# Estimates from a network trained on simulations (not first-principles results)

Calculations on MnSn4Se8 (C2/m) with ML-DFT-r2SCAN yield a C44 of 20.7 GPa.

Calculations on Ti4TaSc (C2/m) with ML-DFT-r2SCAN yield a C44 of 54.4 GPa.

With ML-DFT-r2SCAN, we obtain for La2CuGe4Al3 (Cm) a C44 of 47.4 GPa.

Calculations on Co3Cu2BiPd2Pt (P4/mmm) with ML-DFT-r2SCAN yield a C44 of 64.8 GPa.

With ML-DFT-r2SCAN, we obtain for ZrB2Sb (Cmcm) a C44 of 30.6 GPa.

With ML-DFT-r2SCAN, we obtain for Y3Mg3Rh2Ge (P-62m) a C44 of 43.0 GPa.

With ML-r²SCAN+rVV10, we obtain for Ge2TeSe (R3m) a C44 of 16.8 GPa.

With ML-r²SCAN+U, we obtain for NaTl2WF6 (C2/m) a C44 of 15.2 GPa.

Calculations on Zr3TiBi3SbMo4 (I4/mmm) with ML-DFT-r2SCAN yield a C44 of 24.0 GPa.

With ML-DFT-r2SCAN, we obtain for TaCdAl2 (P4/mmm) a C44 of 73.5 GPa.

With ML-DFT-r2SCAN, we obtain for BaLaIr4Ge4 (P4/mmm) a C44 of 64.4 GPa.

Calculations on BaAgGa2Zn2 (P-3m1) with ML-DFT-r2SCAN yield a C44 of 29.1 GPa.

With ML-DFT-r2SCAN, we obtain for TlMoO2Cl3 (Cmm2) a C44 of 9.5 GPa.

With ML-DFT-r2SCAN, we obtain for BrMgPt2Ge2 (P-62m) a C44 of 11.2 GPa.

With ML-DFT-r2SCAN, we obtain for Hf2ZrGa6 (C222) a C44 of 77.3 GPa.

Calculations on BiNi2AlO6 (P-1) with ML-r²SCAN+U yield a C44 of 91.0 GPa.

Calculations on VRu (Cmmm) with ML-DFT-r2SCAN yield a C44 of 100.9 GPa.

Calculations on Al5Sb3Te3 (Pmm2) with ML-r²SCAN+rVV10 and r²SCAN yield a C44 of 25.9 GPa.

Calculations on Ra2InO3F (P4/nmm) with ML-DFT-r2SCAN yield a C44 of 32.1 GPa.

Calculations on YCuAl2O8 (P2/c) with ML-DFT-r2SCAN yield a C44 of 87.6 GPa.

With ML-r²SCAN+rVV10, we obtain for ThSnS4 (Pmn2_1) a C44 of 14.9 GPa.

With ML-DFT-r2SCAN, we obtain for La3Zn9Ag4Au5 (P4mm) a C44 of 27.0 GPa.

Calculations on Fe2Sn2GePt (P3m1) with ML-DFT-r2SCAN yield a C44 of 33.5 GPa.

With ML-DFT-r2SCAN, we obtain for Zr5Ga2C3 (R-3m) a C44 of 98.5 GPa.